Note: every value here is a machine-learned estimate of the named method's result; none was calculated or measured. Some random noise has been added.

We consider one bismuth atom in place of a host Si atom at the interface that Si(110) forms with Nb3Sn (relaxed from COD 1523423) (remark: an idealized interface), for which the ML-r2SCAN interface segregation energy (referenced to the dopant inside the semiconductor, negative if the best interface site attracts it) is -1.4 eV.
The best-site segregation energy for an interstitial carbon atom at the plane of contact between a-B0.9Hf0.1O1.55 and Si(001) (remark: an idealized interface; a learned potential made the glass), according to ML-r2SCAN, is -1.2 eV.
Density functional theory with ML-r2SCAN puts the bulk-to-interface segregation energy for palladium at an interstitial site placed at the CuAl (relaxed from COD 9017528)-on-Si(110) interface (remark: an idealized interface) at -2.45 eV.
The ML-r2SCAN segregation energy (final minus initial energy as the dopant leaves the semiconductor interior for the best interface site) for an interface between Rh2Ge and Si(001) containing one magnesium atom in place of a host Si atom (remark: an idealized interface) is -3.0 eV.
Our ML-r2SCAN estimate of the segregation energy per atom (most stable interface position minus a position inside the semiconductor) for the Pt3Si (cementite type)/SiGe(110) interface with an extra zinc atom between lattice sites (remark: an idealized interface) is -3.79 eV.
In the case of a substitutional carbon atom at the buried interface of a-Y0.9Hf0.1O1.55-covered SiGe3(001) (remark: an idealized interface; a learned potential made the glass), the segregation energy (energy change on moving the dopant from inside the semiconductor to its most stable interface site) from ML-r2SCAN is -1.1 eV.
ML-r2SCAN predicts the segregation energy per atom (most stable interface position minus a position inside the semiconductor) for substitutional carbon at the buried interface of Pd2Ga-covered Si(110) (remark: an idealized interface) to be about -0.4 eV.
We report the ML-r2SCAN interfacial segregation energy (energy at the preferred interface site, taking the semiconductor interior as zero) for an interface between TiAl (L10) and Si(110) containing substitutional tellurium (remark: an idealized interface) as -2.5 eV.
